Approximate values: calculated results with some random noise added.

Approximate r2SCAN puts the diffusional activation energy for diffusion of the Mo_{Ni}-v_{Ni} complex in fcc Ni at about 2.6 eV.
Note that the approximate r2SCAN diffusional activation energy for diffusion of the Cr_{Nb}-v_{Nb} complex in bcc Nb is 3.19 eV.
As for diffusion of the Cr_{W}-v_{W} complex in bcc W (remark: The final single points moved r2SCAN's barrier by +0.25 eV, so it depends on the k-points, or on which electronic state a run finds), the diffusional activation energy with approximate r2SCAN comes out at about 4.98 eV.
Estimated diffusional activation energy for diffusion of the Pd_{Rh}-v_{Rh} complex in fcc Rh (approximate r2SCAN): about 3.7 eV.
Evaluating the diffusional activation energy for diffusion of the Mo_{Ti}-v_{Ti} complex in hcp Ti with approximate r2SCAN gives 2.07 eV.
Evaluating the diffusional activation energy for diffusion of the Ti_{Ta}-v_{Ta} complex in bcc Ta with approximate r2SCAN gives about 3.82 eV.
When vacancy-mediated vanadium diffusion on the Pt sublattice in fcc Pt (remark: In r2SCAN the guest polarises the host, so that the supercell has 14 Bohr magnetons at the lowest form, and 4 at the saddle) is treated with approximate r2SCAN, the diffusional activation energy is about 2.28 eV.
Here the diffusional activation energy for diffusion of the Pt_{Nb}-v_{Nb} complex in bcc Nb is given by approximate r2SCAN as about 4.1 eV.
The diffusional activation energy that approximate r2SCAN assigns to diffusion of the Mg_{Ru}-v_{Ru} complex in hcp Ru is 4.84 eV.
Property: diffusional activation energy; system: diffusion of the Au_{Nb}-v_{Nb} complex in bcc Nb; approximate r2SCAN value: about 4.1 eV.
[approximate r2SCAN] The diffusional activation energy for diffusion of the Cu_{Co}-v_{Co} complex in hcp Co is 2.7 eV.
The entry for diffusion of the Ru_{Ta}-v_{Ta} complex in bcc Ta records the approximate r2SCAN diffusional activation energy as about 4.7 eV.
Modelling diffusion of the Zn_{Ir}-v_{Ir} complex in fcc Ir with approximate r2SCAN, one finds that the diffusional activation energy is 4.3 eV.
